{"compound": "Fd-3m Lu2Sn2O7(110) on Fm-3m SrTe(100)", "method": "ML-r²SCAN+rVV10 with HSE06 band edges", "valence band offset (Lu₂Sn₂O₇ relative to SrTe) [eV]": -2.62}
{"compound": "Cd₃Ru/amorphous Al₂O₃ gate stack, with 2 interfacial O atoms per nm²", "method": "ML-r2SCAN", "remark": "a learned potential made the glass; this method failed a lab check", "EWF [eV]": 4.48}
{"compound": "LaZn–AlGaSb₂ (110) interface", "method": "ML-r2SCAN", "specific interface energy γi [J/m2]": -1.22}
{"compound": "amorphous As35P17Se31Te17", "method": "ML-r2SCAN", "remark": "a learned potential made the glass", "static k value": 15.7}